Surrogate-model predictions

ML-estimated HSE06 predicts that a vacancy–Sb defect pair (V_Zr–Sb_Zr) in baddeleyite (zirconia) (remark: shallow levels aren't counted) has a trap level E_t − E_v (+/0) of 1.69 eV.
ML-estimated HSE06 predicts that a S–Cl defect pair (S_Si–Cl_C) in 4H-silicon carbide (remark: shallow levels aren't counted) has a trap level E_t − E_v (2+/+) of 1.96 eV.
estimated HSE06 gives a Mn–Sc defect pair (Mn_i–Sc_Ga) in gallium nitride (GaN) (remark: shallow levels aren't counted) a trap level E_t − E_v (+/0) of 2.29 eV.
estimated HSE06 gives a La–Fe defect pair (La_Hf–Fe_Hf) in o-hafnium oxide in Pca21 (remark: shallow levels aren't counted) a trap level E_t − E_v (−/2−) of 1.66 eV.